| Formula | Theory | Interface dipole barrier [eV] |
|---|---|---|
| rock-salt CdO(100)/tetragonal Sr<sub>4</sub>As<sub>2</sub>O(110) | ML-r2SCAN+rVV10 | 1.35 |
| rhombohedral Ba<sub>3</sub>W<sub>2</sub>O<sub>9</sub>(11-20)/hexagonal BaAgP(11-20), fit 2 | ML-r2SCAN+rVV10 | -1.37 |
| Fm-3m Au(111) on F-43m BAs(110) | ML-r2SCAN+rVV10 | 0.22 |
| cubic ZrIr<sub>3</sub>(110)/orthorhombic Bi<sub>2</sub>SiO<sub>5</sub>(110) | ML-r2SCAN+rVV10 | 1.08 |
| α-BaCu<sub>2</sub>S<sub>2</sub>(001)/tetragonal YPO<sub>4</sub>(110) | ML-r2SCAN+rVV10 | 0.19 |
| C2/m In2Ge2O7(111) on F-43m GaP(110) | ML-r2SCAN+rVV10 | -0.19 |
| cubic ZnGa<sub>2</sub>O<sub>4</sub>(110)/tetragonal PbTiO<sub>3</sub>(100) | ML-r2SCAN+rVV10 | 0.66 |
| pyrite-type PdAs<sub>2</sub>(110)/cubic BaS(100) | ML-r2SCAN+rVV10 | 1.75 |
| cubic NaCl(100)/zinc-blende AlSb(110), fit 2 | ML-r2SCAN+rVV10 | -1.56 |
| orthorhombic Ca<sub>2</sub>Sn(001)/cubic CdF<sub>2</sub>(111), fit 3 | ML-r2SCAN+rVV10 | -1.59 |
| Fm-3m PbS(100) on Pm-3m CsCl(110), fit 2 | ML-r2SCAN+rVV10 | 0.81 |
| cubic Mg<sub>2</sub>Ge(110)/cubic ScPtSb(110) | ML-r2SCAN+rVV10 | -0.26 |